Surrogate-model predictions

ML-r2SCAN+rVV10 predicts that Pm-3m YZn(100) on Aea2 Si2CN4(100) (remark: this method failed a lab check: work of separation) has a work of separation of 2.25 J m⁻².
ML-r2SCAN+rVV10 predicts that a Nb3Si2 (111)/Ti3Al (10-10) junction has a work of separation of 4.27 J m⁻².
ML-r2SCAN+rVV10 predicts that the Zr (0001)/fluorite-type SrF2 (110) interface (remark: this method failed a lab check: a work of adhesion's change between two substrates) has a work of separation of 0.89 J m⁻².
ML-r2SCAN+rVV10 predicts that a P (010)/SrTa2O6 (100) junction has a work of separation of 0.37 J m⁻².